Surrogate-model predictions

ML-r2SCAN+rVV10 gives CsCl(100) (Pm-3m) on a B6P(10-11) (R-3m) substrate a work of separation of 1.14 J/m². ML-r2SCAN+rVV10 gives Cu2ZnSiTe4(001) (I-42m) on a CuRhO2(01-12) (R-3m) substrate a work of separation of 0.87 J/m². ML-r2SCAN+rVV10 predicts that HfSi2(001) (Cmcm) on a SiO2(10-10) (P3221) substrate (remark: this method failed a lab check: work of separation) has a work of separation of 2.43 J/m². ML-r2SCAN+rVV10 gives Pnma SrNbO3(010) on Cmc21 SrBi2Ta2O9(100) (remark: this method failed a lab check: work of separation) a work of separation of 3.21 J/m². ML-r2SCAN+rVV10 gives Pnma Ni2Si(001) on F-43m ScNiBi(110) (remark: this method failed a lab check: work of separation) a work of separation of 2.71 J/m². ML-r2SCAN+rVV10 predicts that NbGa3(112) (I4/mmm) on a CoSi2(110) (Fm-3m) substrate has a work of separation of 2.81 J/m². ML-r2SCAN+rVV10 gives Pnma CaSnO3(001) on P-4m2 HgCdTe2(100) [zincblende (110)] a work of separation of 0.59 J/m². ML-r2SCAN+rVV10 predicts that Ba2ZrS4(001) (I4/mmm) on a CsPbF3(100) (Pm-3m) substrate has a work of separation of 0.71 J/m².